ML-r2SCAN+rVV10 gives F-43m GaN(110) on Fm-3m VN(100), fit 2 (remark: this method failed a lab check) a work of separation of 1.60 J/m².
ML-r2SCAN+rVV10 predicts that tetragonal ZnSnP2 (100)/rhombohedral AgScO2 (01-12) (remark: this method failed a lab check) has a work of separation of 0.79 J/m².